{"formula": "GeS", "sg": "Pnnm", "case": "(110) surface, from the bulk band edges", "xc": "ML-r2SCAN", "VBM depth below vacuum [eV]": 5.2}
{"formula": "SnGeSe2(001) slab", "sg": "Pnma", "case": "from the bulk band edges", "xc": "ML-HSE06", "VBM depth below vacuum [eV]": 5.0}
{"formula": "SrAgScS3(100) slab", "sg": "P21/m", "case": "from the bulk band edges", "xc": "ML-r²SCAN+rVV10", "VBM depth below vacuum [eV]": 4.7}
{"formula": "Dy4Cu3MoO12(100) slab", "sg": "P21/m", "case": "from the bulk band edges", "xc": "ML-r2SCAN", "remark": "4f levels left out", "VBM depth below vacuum [eV]": 5.9}
{"formula": "NdBO3", "sg": "P-1", "case": "(001) surface, from the bulk band edges", "xc": "ML-r2SCAN", "remark": "4f levels left out", "VBM depth below vacuum [eV]": 6.2}
{"formula": "CaNiGe2O6(010) slab", "sg": "P21/c", "case": "from the bulk band edges", "xc": "ML-r²SCAN+U", "VBM depth below vacuum [eV]": 7.3}
{"formula": "CaMnSiS4(110) slab", "sg": "I-4", "case": "from the bulk band edges", "xc": "ML-r²SCAN+rVV10", "VBM depth below vacuum [eV]": 6.3}
{"formula": "PtAsP(100) slab", "sg": "P213", "case": "from the bulk band edges", "xc": "ML-HSE06", "VBM depth below vacuum [eV]": 5.7}
{"formula": "YGa2N3(310) slab", "sg": "Cmc21", "case": "from the bulk band edges", "xc": "ML-HSE06", "VBM depth below vacuum [eV]": 4.9}
{"formula": "CsCuUSe3", "sg": "Cmcm", "case": "(010) surface, from the bulk band edges", "xc": "ML-r²SCAN+rVV10", "VBM depth below vacuum [eV]": 2.3}
{"formula": "Ag2FeSiSe4", "sg": "Pmn21", "case": "(110) surface, from the bulk band edges", "xc": "ML-r2SCAN", "VBM depth below vacuum [eV]": 5.3}
{"formula": "PbS2O9(001) slab", "sg": "P21/m", "case": "from the bulk band edges", "xc": "ML-r²SCAN+rVV10", "VBM depth below vacuum [eV]": 9.1}
{"formula": "Sr3Ga3NbSi2O14", "sg": "P321", "case": "(10-10) surface, from the bulk band edges", "xc": "ML-r2SCAN", "VBM depth below vacuum [eV]": 7.3}
{"formula": "Rb2PtCl6(111) slab", "sg": "Fm-3m", "case": "from the bulk band edges", "xc": "ML-HSE06", "VBM depth below vacuum [eV]": 7.5}
{"formula": "CsCu5S3", "sg": "Pmma", "case": "(101) surface, from the bulk band edges", "xc": "ML-HSE06", "VBM depth below vacuum [eV]": 4.2}
{"formula": "Bi3B5O12", "sg": "Pnma", "case": "(201) surface, from the bulk band edges", "xc": "ML-r2SCAN", "VBM depth below vacuum [eV]": 6.6}
{"formula": "Cs6ScSb3(001) slab", "sg": "P21/m", "case": "from the bulk band edges", "xc": "ML-r²SCAN+rVV10", "VBM depth below vacuum [eV]": 1.9}
{"formula": "Na5VO5(111) slab", "sg": "Pbcm", "case": "from the bulk band edges", "xc": "ML-r2SCAN", "VBM depth below vacuum [eV]": 3.5}
{"formula": "NbAsO4(010) slab", "sg": "Pnma", "case": "from the bulk band edges", "xc": "ML-HSE06", "VBM depth below vacuum [eV]": 7.9}
{"formula": "Cs6Po2O", "sg": "P-3m1", "case": "(11-20) surface, from the bulk band edges", "xc": "ML-HSE06", "VBM depth below vacuum [eV]": 2.8}
{"formula": "Mg2Al4SiSnP8", "sg": "Pnma", "case": "(101) surface, from the bulk band edges", "xc": "ML-r²SCAN+rVV10", "VBM depth below vacuum [eV]": 5.6}
{"formula": "MgPdO3", "sg": "R-3", "case": "(0001) surface, from the bulk band edges", "xc": "ML-HSE06", "VBM depth below vacuum [eV]": 8.2}
{"formula": "Ba6Ge2NH(010) slab", "sg": "P21/c", "case": "from the bulk band edges", "xc": "ML-HSE06", "VBM depth below vacuum [eV]": 2.1}
{"formula": "Ba5P8(010) slab", "sg": "C2/m", "case": "from the bulk band edges", "xc": "ML-HSE06", "VBM depth below vacuum [eV]": 3.3}